Approximate values: calculated results with some random noise added.

Our approximate HSE06 hybrid DFT estimate of the binding energy Eb (neutral pair from neutral constituents, energy cost of separating the pair) for Mg incorporated on the Al sublattice next to interstitial H in θ-Al2O3 (C2/m) is 5.98 eV.
The approximate HSE06 hybrid DFT functional places the binding energy Eb (neutral pair from neutral constituents, energy cost of separating the pair) for N incorporated on the S sublattice next to Ta incorporated on the W sublattice in 2H-WS2 at about 0.33 eV.
Result for C incorporated on the S sublattice next to Nb incorporated on the Mo sublattice in 2H-MoS2 (P6_3/mmc), approximate HSE06 hybrid DFT level, binding energy Eb (neutral pair from neutral constituents, energy cost of separating the pair): -0.28 eV.
The approximate HSE06 hybrid DFT prediction for the binding energy Eb (neutral pair from neutral constituents, energy cost of separating the pair) of N incorporated on the P sublattice next to Te incorporated on the P sublattice in GaP is about 0.45 eV.
If approximate HSE06 hybrid DFT is used for F on N's site next to Ge on Ga's site in wurtzite GaN (P63mc), the resulting binding energy Eb (neutral pair from neutral constituents, energy cost of separating the pair) is about 1.00 eV.
If approximate HSE06 hybrid DFT is used for Al incorporated on the Si sublattice next to interstitial H in Si2N2O (Cmc2_1), the resulting binding energy Eb (neutral pair from neutral constituents, energy cost of separating the pair) is about 5.26 eV.
Approximate HSE06 hybrid DFT binding energy Eb (neutral pair from neutral constituents, energy cost of separating the pair) for Ti on Ga's site next to a vacancy of O in β-Ga2O3 (C2/m): about -0.05 eV.
